Machine-learning estimates, not calculations

A Cu_i interstitial next to interstitial oxygen in polar orthorhombic HfO2 was studied in ML-estimated HSE06, where its binding energy (positive if they attract) (between neutral defects) equals 3.89 eV.